Estimates for ideal, clean interfaces

Formula; Theory; Remark; Work of separation (WoS) [J/m^2]
Fe₃Si (100)/Na₂O (110) stack; surrogate r2SCAN+rVV10; this method failed a lab check: work of separation; 1.91
rhombohedral Ga₂O₃ (101̄1)/SiO₂ (100) (I4̄2d) stack; surrogate r2SCAN+rVV10; -; 2.11
CuSe₂ (101)/cubic GaN (100) stack; surrogate r2SCAN+rVV10; this method failed a lab check: work of separation; 2.35
HfW₂ (111)/TbMg (100) stack; surrogate r2SCAN+rVV10; -; 3.71
P21/m ZrTe3(001) on I-42d AgAlSe2(101); surrogate r2SCAN+rVV10; this method failed a lab check: work of separation; 0.31
Cmc21 Ag2GeS3(100) on Fm-3m PbS(100); surrogate r2SCAN+rVV10; -; 0.38
Pnma SrNbO3(100) on Im-3m V(110); surrogate r2SCAN+rVV10; -; 2.88
NdZn (100)/MoP (101̄0) stack; surrogate r2SCAN+rVV10; -; 2.93
Cd₂GeAs₄ (001)/SrO (100) stack; surrogate r2SCAN+rVV10; -; 0.4
Pt₃Ge (112)/CaZrO₃ (001) stack; surrogate r2SCAN+rVV10; this method failed a lab check: work of separation; 1.41
P63/mmc Ti3Al(0001) on Fm-3m K2SiF6(111); surrogate r2SCAN+rVV10; this method failed a lab check: work of separation; 0.42
BaO (100)/In₂S₃ (001) stack; surrogate r2SCAN+rVV10; -; 0.88
TiB (101)/NiB (111) stack; surrogate r2SCAN+rVV10; -; 4.47
CrO₂ (110)/SrMg (110) stack; surrogate r2SCAN+rVV10; -; 3.05
Im-3m Mo(100) on P63/m PrBr3(11-20); surrogate r2SCAN+rVV10; this method failed a lab check: work of separation; 0.89
Hf₃Si₂ (110)/TaTe₂ (201̄) stack; surrogate r2SCAN+rVV10; -; 2.43